Crystal	Functional	Unrelaxed work of separation [J/m²]
PdBi2 contact to 1L-WSSe (S side down)	ML-r2SCAN+rVV10	0.35
PtTe contact to 1L-Sb2Te3	ML-r2SCAN+rVV10	0.34
monolayer MoSe2 on Ir(111)	ML-r2SCAN+rVV10	1.24
Ga (010) contact to 1L-PdSe2	ML-r2SCAN+rVV10	2.38
Bi (0001) contact to 1L-α-In2Se3 (tetrahedral In down)	ML-r2SCAN+rVV10	0.24
Mg (10-10) contact to 1L-α-In2Se3 (octahedral In down)	ML-r2SCAN+rVV10	2.40
monolayer SnS2 on Zn(10-10)	ML-r2SCAN+rVV10	0.54
Co (10-10) contact to 1L-PdS2	ML-r2SCAN+rVV10	2.86
Cd (0001) contact to 1L-InSe	ML-r2SCAN+rVV10	0.37
monolayer MoS2 on RuO2(110)	ML-r2SCAN+rVV10	0.41
monolayer α-In2Se3 (tetrahedral In down) on Ag(111)	ML-r2SCAN+rVV10	0.55
monolayer PtTe2 on Pt3Sn(111)	ML-r2SCAN+rVV10	1.41